# ML estimates (not first-principles results)

With ML-r2SCAN meta-GGA, we obtain for Y7V8TcN4O28 (I-4) an energy by which FM order is favored over the best competing order of 0 meV per magnetic atom.